Machine-learning estimates, not calculations

compound  symmetry  case  theory  remark  depth of the +2/+1 level below the CBM [eV]
alpha-quartz SiO2  P3221  complex of Mg at a Si site and a Cr atom at an interstitial site  ML-estimated HSE06  shallow levels aren't counted  7.13